At the ML-r2SCAN+U level, Ba2Mn6CrO12 (P2) (at 300 K) shows an isotopically pure κph of 3.18 W/mK.